Estimates, from a fitted model

# ML-estimated direct gap [eV]; ML-estimated shear modulus [GPa]
HoLiSe$_2$: 3.55 27.6
(CH$_3$NH$_3$)$_3$Ta$_2$I$_9$: 1.98 6.7
Cs$_2$AgBiBr$_{1.91}$I$_{4.09}$: 2.13 8.2
Cu0.39Zn0.61O (space group Fm-3m): 2.24 48.8
Ti$_{1.015}$S$_{1.9}$O$_{0.1}$: 0.87 28.8
Sc$_2$TeO$_5$: 4.63 47.6
Rb2Pd0.94Pt0.06C2: 2.56 13.6
Ba$_2$NbAsO$_6$: 3.33 47.4